{"formula": "KSbOF₄", "sg": "P2₁/c", "xc": "ML-r2SCAN", "gap slope with pressure [meV/GPa]": 44}
{"formula": "ordered Y₂Te₁.₅S₁.₅", "sg": "R3m", "xc": "ML-r2SCAN+rVV10 and r2SCAN", "largest shear d [pC/N]": 9.9}
{"formula": "Na₃VI₂Cl₆", "sg": "P3̄", "xc": "ML-r2SCAN+U", "distance to the next valence band of its spin [eV]": 0.018}
{"formula": "Na6MnSe4", "sg": "P63mc", "xc": "ML-r2SCAN+rVV10", "widest phonon gap [cm-1]": 11}